Compound & Space group & System & Method & Remark & Result \\
\hline
amorphous Ta53Mo33In14 oxide & - & - & ML-r²SCAN+rVV10 & a learned potential made the glass & density 6.4 g/cm^3 \\
As6O20Sb6Si & Pca2_1, orthorhombic & - & ML-r²SCAN+D4 & - & bulk modulus B_0 25 GPa \\
ErHSe & P-6m2, hexagonal & iodine replacing selenium & ML-r²SCAN with HSE06 band edges & further charges may be stable; 4f levels left out & (+/0) charge transition level above the VBM 2.4 eV \\
Sc2SeSi & R-3m, rhombohedral & - & ML-DFT-r2SCAN & - & predicted band gap E_g 0.0 eV \\
Mn2Pd5Sn & P3m1, trigonal & - & ML-DFT-r2SCAN & - & rigidity modulus 46 GPa \\
Hf dissolved in Ti at 650 K & - & - & ML-DFT-r2SCAN & - & grain-boundary segregation free energy ΔG_seg -0.1 eV \\
CdIn4P4Se & R3m, rhombohedral & terbium replacing cadmium & ML-DFT-HSE06 & further charges may be stable; 4f levels left out & (+/0) charge transition level above the VBM 1.3 eV \\
As4Ga2SnZn & I-4, tetragonal & - & ML-r²SCAN+rVV10 & - & bulk modulus B_0 70 GPa \\
glassy Zn0.68In0.2Si0.12O1.22 & - & - & ML-DFT-r2SCAN & a learned potential made the glass & dielectric constant κ (static) 12 \\
CS32Si15 & I-4, tetragonal & temperature: 300 & ML-r²SCAN+rVV10 & - & Tr(κ_L)/3 of the isotopically pure material at 300 K (BTE, r2SCAN functional) 2.6 W/m-K \\
CeNdAl2O6 & R32 & - & ML-r²SCAN+U & 4f levels left out & predicted band gap E_g 1.8 eV \\
AgBSe2 & P2_1, monoclinic & - & ML-r²SCAN+rVV10 & - & hole effective mass m_p* 0.9 m₀ \\
Na8O18Si6Sn & R-3m, rhombohedral & - & ML-DFT-r2SCAN & - & clamped-ion permittivity ε_∞ computed with the r2SCAN functional 2.5 \\
(21-30) Ba3Li2O16P4Zr surface & P3, trigonal & from the bulk band edges & ML-DFT-HSE06 & - & VBM depth below vacuum 7.6 eV \\
glassy In0.58Zn0.3Hf0.12O1.41 & - & - & ML-DFT-r2SCAN & a learned potential made the glass & dielectric constant κ (static) 16 \\
Mg0.1875Zn0.8125O/GaN on AlN(0001) & - & - & ML-HSE06 + spin-orbit coupling & this method failed a lab check & hole barrier from the first layer into the second layer -0.1 eV \\
interface of InGaAs (93.75% In) with AlAs, coherently strained to (001)-oriented InP & - & - & ML-HSE06 + spin-orbit coupling & this method failed a lab check & hole barrier from the first layer into the second layer 0.5 eV \\
(111) GaTi2 surface & I4/mcm, tetragonal & - & ML-DFT-r2SCAN & - & work function 4.0 eV \\
glassy Ti0.63Sr0.19Si0.18O1.81 & - & - & ML-DFT-r2SCAN & a learned potential made the glass & formation energy per atom (ΔE_f) -3.0 eV atom⁻¹ \\
amorphous SiO2/HfO2 with a mixed-oxide dipole layer (75% Cs, 25% Nb) & - & - & ML-DFT-r2SCAN & a learned potential made the glass; this method failed a lab check; the HfO2 is largely crystalline & threshold-voltage change (ΔV_TH) -1.73 V \\
C2CaMgO6 & R-3, rhombohedral & chlorine replacing oxygen, optimal growth conditions for forming the defect & ML-r²SCAN with HSE06 band edges & further charges may be stable & formation energy (E_F = E_g/2) 3.3 eV \\
YbPuSi2O7 & C2 & neutral O vacancy, O-rich & ML-DFT-r2SCAN & - & defect formation enthalpy ΔH_f 5.4 eV \\
P4/nmm SnO(001) on I4/mmm Sr4P2O(101) & - & - & ML-r²SCAN+rVV10 with HSE06 band edges & - & hole barrier from the film into the substrate 0.1 eV \\
CuO9P3 & Cc, monoclinic & - & ML-DFT-r2SCAN & - & clamped-ion permittivity ε_∞ computed with the r2SCAN functional 4.5 \\